Output of a DFT surrogate for possibly hypothetical materials (not first-principles results)

ML-r²SCAN gives SrLaSi4Ru3Rh (P1) a shear modulus of 68 GPa.
ML-r²SCAN gives Sc4O3N2 (Cmcm) an εs of 21.1.
ML-r²SCAN predicts that Ni52La23P25 glass (remark: a learned potential made the glass) has a dens. of 7.00 g/cm^3.
ML-r²SCAN predicts that crystalline Ir3W/amorphous Al2O3 (remark: a learned potential made the glass) has an unrelaxed work of separation of 1.97 J/m².
ML-r2SCAN+rVV10 predicts that the (0001) surface of Ca3Ga2S6 (R-3m) (from the bulk band edges) has an ionization potential (IP) of 5.51 eV.
ML-r²SCAN gives Ni3CuGa (Cmcm) an ωp of 4.82 eV.
ML-r2SCAN+rVV10 gives single-layer MoSe2/PdTe2 an unrelaxed work of separation W_sep of 0.29 J/m².
ML-r²SCAN gives Na6Al3InBi4Se3S10 (P21) (temperature: 300 K) a monoisotopic lattice thermal conductivity of 0.66 W/(m·K).
ML-r²SCAN gives In3Cu7SbSe7S9 (Fmm2) a ΔEf of -0.34 eV atom⁻¹.
ML-r²SCAN gives ScTiZn2In (Amm2) an ωp of 2.69 eV.
ML-r2SCAN+rVV10 predicts that the (21-30) surface of CsMn3Te3 (P63/m) has a γ_surf of 0.37 J/m².
ML-r2SCAN+rVV10 with HSE06 band edges predicts that Os (0001) deposited on SrMoO4 (112) (scheelite type) has a barrier height ΦBn of 1.23 eV.